{"compound": "SrAgIn4", "space_group": "Cmcm, orthorhombic", "method": "ML-r2SCAN+rVV10", "intraband plasma frequency [eV]": 4.74}
{"compound": "Mn4Fe4Ni3Pt21", "space_group": "Pmm2, orthorhombic", "method": "ML-r²SCAN", "intraband plasma frequency [eV]": 3.63}
{"compound": "SrZr2CuAs6", "space_group": "P4mm", "method": "ML-r²SCAN", "intraband plasma frequency [eV]": 4.73}
{"compound": "ordered SrSn1.5Ge0.5", "space_group": "Pmm2, orthorhombic", "method": "ML-r²SCAN", "intraband plasma frequency [eV]": 4.31}
{"compound": "SbCr2Rh9", "space_group": "P4/mmm, tetragonal", "method": "ML-r²SCAN", "intraband plasma frequency [eV]": 4.30}
{"compound": "Ca4Zn3", "space_group": "R-3m, rhombohedral", "method": "ML-r²SCAN", "intraband plasma frequency [eV]": 3.70}
{"compound": "Mn2IrAl", "space_group": "I-4m2", "method": "ML-r²SCAN", "intraband plasma frequency [eV]": 2.93}
{"compound": "La8CoRh2S", "space_group": "P3m1, trigonal", "method": "ML-r²SCAN", "intraband plasma frequency [eV]": 1.81}
{"compound": "VAuTaPd", "space_group": "F-43m, cubic", "method": "ML-r²SCAN", "intraband plasma frequency [eV]": 3.66}
{"compound": "Ba13Zr3", "space_group": "Amm2, orthorhombic", "method": "ML-r²SCAN", "intraband plasma frequency [eV]": 1.10}
{"compound": "Mn8S2N3ClO6", "space_group": "P21/m, monoclinic", "method": "ML-r2SCAN, from the Fermi surface", "⟨ħω_p⟩ [eV]": 0.95}
{"compound": "CsKCo2Hg2W2N7", "space_group": "Pmmm, orthorhombic", "method": "ML-r²SCAN", "intraband plasma frequency [eV]": 1.23}
{"compound": "YNi2Ge3", "space_group": "I4/mmm, tetragonal", "method": "ML-r²SCAN", "intraband plasma frequency [eV]": 4.31}
{"compound": "CaAgAl3", "space_group": "Pnma, orthorhombic", "method": "ML-r²SCAN", "intraband plasma frequency [eV]": 3.97}
{"compound": "Zr2AlSiSn2", "space_group": "C2/m", "method": "ML-r²SCAN", "intraband plasma frequency [eV]": 3.79}
{"compound": "La2Pt2Sn", "space_group": "P42/mnm, tetragonal", "method": "ML-r²SCAN", "intraband plasma frequency [eV]": 3.07}